ML estimates for known or invented materials.

1. a-Si₀.₅₄Zr₀.₂₃Ge₀.₁₇Zn₀.₀₆O₁.₉₄: ML-r2SCAN meta-GGA (remark: a learned potential made the glass) static relative permittivity 7.00